Fm-3m CdF2(110) on P-4m2 CdZnTe2(100) [zincblende (110)]
functional: ML-r2SCAN+rVV10 with HSE06 band edges
valence band offset (CdF2 relative to CdZnTe2): -4.42 eV

P4/nmm PrOCl(001) on Fm-3m BaSe(100)
functional: ML-r2SCAN+rVV10 with HSE06 band edges
remark: 4f levels left out
valence band offset (PrOCl relative to BaSe): -2.70 eV

Fm-3m MnSe(100) on Pbca HfO2(010)
functional: ML-r2SCAN+rVV10 with HSE06 band edges
valence band offset (MnSe relative to HfO2): 3.34 eV

Pm-3m KMgF3(110) on F-43m InAs(110)
functional: ML-r2SCAN+rVV10 with HSE06 band edges
valence band offset (KMgF3 relative to InAs): -6.03 eV

C2/c Nb2O5(001) on F-43m TaRuSb(100)
functional: ML-r2SCAN+rVV10 with HSE06 band edges
valence band offset (Nb2O5 relative to TaRuSb): -3.24 eV

Fm-3m NaBr(110) on F-43m SiGe(110)
functional: ML-r2SCAN+rVV10 with HSE06 band edges
valence band offset (NaBr relative to SiGe): -3.57 eV

I-42d AgAlS2(101) on P4mm PbTiO3(100)
functional: ML-r2SCAN+rVV10 with HSE06 band edges
valence band offset (AgAlS2 relative to PbTiO3): 1.21 eV

Cmcm InI(111) on Pnma CaZrO3(010)
functional: ML-r2SCAN+rVV10 with HSE06 band edges
valence band offset (InI relative to CaZrO3): 3.08 eV

P-3m1 Ag2BaS2(0001) on P63/mmc WS2(0001)
functional: ML-r2SCAN+rVV10 with HSE06 band edges
valence band offset (Ag2BaS2 relative to WS2): 0.26 eV

F-43m InP(111)B on P-3m1 ZnO2H2(0001)
functional: ML-r2SCAN+rVV10 with HSE06 band edges
valence band offset (InP relative to ZnO2H2): 2.69 eV

Pca21 Bi2MoO6(110) on F-43m InP(110), coincidence cell 2
functional: ML-r2SCAN+rVV10 with HSE06 band edges
valence band offset (Bi2MoO6 relative to InP): -2.07 eV

R-3 CaPtF6(01-12) on Amm2 BaTiO3(100)
functional: ML-r2SCAN+rVV10 with HSE06 band edges
valence band offset (CaPtF6 relative to BaTiO3): -0.91 eV

Pnma YCrO3(110) on Fd-3m Ge(110), coincidence cell 2
functional: ML-r2SCAN+rVV10 with HSE06 band edges
valence band offset (YCrO3 relative to Ge): -2.69 eV

Fm-3m GeTe(111) on I222 Ag2BaSnS4(100)
functional: ML-r2SCAN+rVV10 with HSE06 band edges
valence band offset (GeTe relative to Ag2BaSnS4): 0.75 eV

R-3m Sr3P2O8(0001) on Amm2 BaTiO3(010)
functional: ML-r2SCAN+rVV10 with HSE06 band edges
valence band offset (Sr3P2O8 relative to BaTiO3): 0.29 eV

Fd-3m Ge(110) on P42/mnm MgF2(100), coincidence cell 3
functional: ML-r2SCAN+rVV10 with HSE06 band edges
valence band offset (Ge relative to MgF2): 6.78 eV

Immm RbO(001) on Pnma GeSe(100)
functional: ML-r2SCAN+rVV10 with HSE06 band edges
valence band offset (RbO relative to GeSe): 0.44 eV

P213 RuSi(100) on Fm-3m Li2S(110), fit 2
functional: ML-r2SCAN+rVV10 with HSE06 band edges
valence band offset (RuSi relative to Li2S): 2.06 eV

Fm-3m SrF2(111) on R-3m Sr2NBr(10-14)
functional: ML-r2SCAN+rVV10 with HSE06 band edges
valence band offset (SrF2 relative to Sr2NBr): -5.76 eV

Pm-3m Sr3BiN(110) on I4/mmm Ba3In2O6(001)
functional: ML-r2SCAN+rVV10 with HSE06 band edges
valence band offset (Sr3BiN relative to Ba3In2O6): 2.51 eV

P21/c La2Si2O7(001) on I-4 InPS4(100)
functional: ML-r2SCAN+rVV10 with HSE06 band edges
valence band offset (La2Si2O7 relative to InPS4): -1.15 eV

Fm-3m ZrO2(110) on Pnma SrCaSn(100)
functional: ML-r2SCAN+rVV10 with HSE06 band edges
valence band offset (ZrO2 relative to SrCaSn): -4.33 eV

P21/m ZrSe3(001) on Pm-3m LaAlO3(100)
functional: ML-r2SCAN+rVV10 with HSE06 band edges
valence band offset (ZrSe3 relative to LaAlO3): 0.65 eV

F-43m ScNiBi(110) on Fm-3m K2Se(110)
functional: ML-r2SCAN+rVV10 with HSE06 band edges
valence band offset (ScNiBi relative to K2Se): 3.00 eV

Pnma SrSnO3(010) on F-43m BeTe(100), coincidence cell 2
functional: ML-r2SCAN+rVV10 with HSE06 band edges
valence band offset (SrSnO3 relative to BeTe): -2.80 eV

C2/m Al2O3(100) on P-4m2 HgCdTe2(100) [zincblende (110)]
functional: ML-r2SCAN+rVV10 with HSE06 band edges
valence band offset (Al2O3 relative to HgCdTe2): -2.67 eV

P63/mmc LaSeF(10-10) on Cmc21 HfGeTe4(010)
functional: ML-r2SCAN+rVV10 with HSE06 band edges
valence band offset (LaSeF relative to HfGeTe4): -0.89 eV

Fm-3m NaCl(100) on I-4 ZnGa2Te4(100)
functional: ML-r2SCAN+rVV10 with HSE06 band edges
valence band offset (NaCl relative to ZnGa2Te4): -1.78 eV

P63mc GaN(10-10) on Fm-3m KBr(100)
functional: ML-r2SCAN+rVV10 with HSE06 band edges
valence band offset (GaN relative to KBr): 1.50 eV

Fm-3m BaS(100) on Fm-3m Na2O(111)
functional: ML-r2SCAN+rVV10 with HSE06 band edges
valence band offset (BaS relative to Na2O): 0.07 eV

Fm-3m LiCl(100) on P-4m2 Si3Ge(112) [diamond structure (110)]
functional: ML-r2SCAN+rVV10 with HSE06 band edges
valence band offset (LiCl relative to Si3Ge): -3.43 eV

I4/mmm Ba4As2O(001) on P4mm BaTiO3(100)
functional: ML-r2SCAN+rVV10 with HSE06 band edges
valence band offset (Ba4As2O relative to BaTiO3): 3.04 eV